Calculated results with some random noise added

approximate HSE06 predicts that V(W)–Cl(Se) in 2H-WSe₂ [P6₃/mmc, #194] (remark: Cl_Se–v_W(-3) may not be converged; at or just beyond a band edge in HSE06) has a trap level Et − Ev (-2/-3) of 1.35 eV. approximate HSE06 predicts that F on O's site next to a vacancy of Ti in tetragonal SrTiO3 [I4/mcm] (remark: sensitive to the host's soft mode; the perfect host can distort, which the reference lacks; F_O–v_Ti can rearrange into a lower defect; v_Ti can rearrange into a lower defect) has a binding energy (F(O)⁺¹ + V(Ti)⁻⁴ → (F(O)-V(Ti))⁻³, isolated defects minus complex) of -0.13 eV. approximate HSE06 gives S(O)–Mg(Hf) in monoclinic HfO₂ [P2₁/c, #14] a trap level Et − Ev (0/-2) of 2.46 eV. approximate HSE06 gives Oᵢ–Ti(Ga) in beta-Ga₂O₃ a trap level Et − Ev (+1/-1) of 2.47 eV. approximate HSE06 gives Fᵢ–C(O) in bixbyite In₂O₃ [Ia-3, #206] (remark: C_O–F_i(+2) can rearrange into a lower defect; the host may rearrange around C_O(+4); F_i can rearrange into a lower defect) a binding energy (C(O)⁺⁴ + Fᵢ⁻¹ + e⁻ → (C(O)-Fᵢ)⁺², isolated defects minus complex) of 1.73 eV. approximate HSE06 gives Y on Zr's site next to interstitial H in monoclinic ZrO2 [P21/c] a binding energy (Y(Zr)⁻¹ + Hᵢ⁺¹ → (Y(Zr)-Hᵢ)⁰, isolated defects minus complex) of 0.31 eV. approximate HSE06 predicts that W(Hf)–Al(Hf) in HfZrO₄ [Pc, #7] (an ordered alloy) has a trap level Et − Ev (+2/+1) of 0.85 eV. approximate HSE06 predicts that S(C)–P(C) in C [Fd-3m, #227] has a trap level Et − Ev (-1/-2) of 4.62 eV.